Surrogate-model predictions

Crystal  Theory  Work of interfacial separation [J/m²]
bcc Na(111) grown on delafossite PtCoO2(0001)  ML-estimated r2SCAN+rVV10  3.59